# Machine-learning estimates for real and hypothetical materials (not first-principles results)

ML-r²SCAN+rVV10 run on monolayer ZrSe3 on Ag(111) finished: work per unit area to rigidly separate the interface = 1.15 J/m2
ML-r²SCAN run on Li2O8SrW2 (P222_1, #17) finished: B0 = 51.8 GPa
ML-r²SCAN+rVV10 run on neodymium monotelluride (100) on top of ruthenium diarsenide (101) (remark: this method failed a lab check) finished: interface separation energy = 1.86 J/m2
ML-r²SCAN run on Ta2MnCo3 (R-3m) finished: plasma frequency = 2.97 eV
ML-HSE06 + spin-orbit coupling run on InAsSb (Sb content 18.75%)/MgSeTe (Te content 56.25%) interface (substrate: InAs(110)) (remark: this method failed a lab check) finished: barrier height for electrons going from the first layer to the second layer = 1.49 eV
ML-r²SCAN+rVV10 run on S5Se2TeZn8 (P-42m, #111), at 300 K finished: phonon thermal conductivity of the isotopically pure crystal = 13.6 W/(m K)
ML-r²SCAN+rVV10 run on zircon-type yttrium phosphate (100)/strontium(111) interface (remark: this method failed a lab check) finished: work of interfacial separation per unit area = 0.83 J/m2
ML-r²SCAN run on Ba3Lu2P4 (Pnnm, #58) finished: predicted bandgap = 0.98 eV
ML-r²SCAN+rVV10 run on Cl6KNp (R-3, #148) finished: hole effective mass mh* = 14.9 m_0
ML-RPBE run on LaPdZn4(010) surface (Cmcm, #63) finished: RPBE adsorption energy of COOH = -0.85 eV
ML-HSE06 run on As6Cs2O29Sc2Sr2Zr4 (P2_1/c, #14) finished: predicted bandgap = 6.03 eV
ML-r²SCAN+rVV10 run on silicon(111) on top of nickel phosphorus trisulfide (001) (remark: this method failed a lab check) finished: interface separation energy = 0.68 J/m2
ML-r²SCAN+rVV10 run on Ca5LaTe6 (C2/m, #12) finished: predicted bandgap = 0.00 eV
ML-r²SCAN run on CrGa3Ir4 (P4/mmm, #123) finished: formation energy per atom = -0.39 eV atom⁻¹
ML-r²SCAN run on amorphous SiO2/HfO2 with an oxide layer of 75% Be and 25% Ga (remark: a learned potential made the glass; this method failed a lab check; the HfO2 is largely crystalline) finished: threshold voltage shift = 0.136 V
ML-HSE06 run on Nd3TaO7 (C2221), (110) surface, from the bulk band edges (remark: 4f levels left out) finished: ionization energy = 6.93 eV